Properties predicted by machine learning for known or invented materials (not simulated directly):

formula, space group, system, method, remark, (0/-1) level relative to the valence band maximum [eV]
Sr₂SnO₄, "I4/mmm, #139", nitrogen at the oxygen position (N_O), ML-r²SCAN with HSE06 band edges, further charges may be stable, 2.08